According to ML-r²SCAN, hexagonal PdMg2 (P6/mmm) has a reflectivity at 550 nm of 68.8 %. According to ML-r²SCAN, V6MnGa5 (Cmmm) has a Poisson's ratio ν of 0.258. According to ML-r²SCAN, the (0001) surface of BaAg2SnS4 (P3121) has a predicted energy gap at the surface of 1.14 eV. At the ML-r²SCAN level, PbTc(PO4)2 (C2/m) shows a Young's modulus E of 115 GPa. According to ML-r²SCAN, monoclinic CsCaF (C2) has a visible light transmittance of a 10 nm film of 83.6 %. At the ML-r²SCAN+rVV10 level, monoclinic MgAl2Te2Se2 (C2) shows a Pugh's ratio B/G of 1.91. At the ML-r²SCAN level, rhombohedral Gd4Lu3Sc9O24 (R-3) (T/K = 300) shows a phonon thermal conductivity parallel to c of 4.7 W/(m K). According to ML-r²SCAN, tetragonal Rh5Ag2Zn (I4/mmm) has a best-axis ρλ of 8.3 ×10⁻¹⁶ Ω m². According to ML-r²SCAN, La2Y2Cu (R-3) has a ħω_p (intraband, unscreened) of 2.18 eV. At the ML-r²SCAN level, Pt5Mg (P4/mmm) shows a real part of the relative permittivity at 633 nm of -16.3. According to ML-r²SCAN, hexagonal Mg3PtCu2Sn3 (P-62m) has a predicted fundamental gap including spin–orbit effects of 0.00 eV. At the ML-r²SCAN+rVV10 shifted to the HSE06 gap level, RbYHg2Se4 (I222) shows a RI (long-wavelength limit) of 2.47. According to ML-r²SCAN+rVV10, Zr6C5N (Pmmn) has a visible light transmittance of a 10 nm film of 35.8 %. According to ML-r²SCAN, a neutral C-site vacancy (V(C)) in orthorhombic CsMn(ClCN)3 (C2221) (carbon chemical potential at its upper limit) has an energy of formation with atoms fixed at their unrelaxed positions of 5.3 eV. According to ML-r²SCAN, triclinic Ca2MgIr2S4O6 (P1) has a zero-point energy correction of 60.3 meV per atom. At the ML-r²SCAN level, tetragonal BaPt2Zn2 (I4/mmm) shows an ε″ (interband, 3 eV) of 12.1. According to ML-r²SCAN with HSE06 band edges, a F substitutional on O (F(O)) in orthorhombic K2TiO3 (Cmcm) (remark: further charges may be stable) has a donor ionization energy (+/0) of 0.88 eV. At the ML-r²SCAN+rVV10 level, La8NiTe7 (Fm-3m) shows a V/N of 32.9 A^3/atom. According to ML-r²SCAN, PrScO3 (R3m) has a reflectance in the transparent region below the gap of 0.129. According to ML-GGA-PBEsol, Li3Sb (P63/mmc) has a Young's modulus E of 56 GPa. At the ML-r²SCAN level, tetragonal Mg4Pt3 (I4/mmm) shows a density ρ of 9.7 g cm⁻³. According to ML-r²SCAN, triclinic Sr7CuPd8F48 (P1) has a saturation magnetisation μ_0M_s of 0.028 T. At the ML-GW (G₀W₀@r²SCAN) level, ZnC4N6 (Pnma) shows a predicted minimum vertical band gap in the presence of SOC of 7.85 eV. According to ML-r²SCAN, monoclinic NiRu3Ag6P2 (P2/m) has an elastic constant C66 of 48.9 GPa.